Approximate values: calculated results with some random noise added.

Approximate r2SCAN meta-GGA puts the ΔG_seg at grain boundaries for Sn in Au at 500 K at about -0.36 eV.
The approximate r2SCAN meta-GGA functional places the ΔG_seg at grain boundaries for phosphorus in hexagonal close-packed cobalt at 800 K at about -0.4 eV.
The approximate r2SCAN meta-GGA ΔG_seg at grain boundaries for I in Cu at 800 K is -1.4 eV.
For the W host with Co solute at T = 900 K, the ΔG_seg at grain boundaries at the approximate r2SCAN meta-GGA level of theory is -1.56 eV.
The approximate r2SCAN meta-GGA value of the ΔG_seg at grain boundaries for the W host with Ir solute at T = 600 K is about -1.9 eV.
The short answer is that the approximate r2SCAN meta-GGA ΔG_seg at grain boundaries for the W host with Be solute at T = 800 K is about -2.17 eV.
According to approximate r2SCAN meta-GGA, the ΔG_seg at grain boundaries for the Ru host with Sr solute at T = 400 K equals about -0.87 eV.
Approximate r2SCAN meta-GGA | the Rh host with C solute at T = 550 K | ΔG_seg at grain boundaries | about -0.7 eV
Approximate r2SCAN meta-GGA puts the ΔG_seg at grain boundaries for the Al host with Te solute at T = 450 K at -1.09 eV.
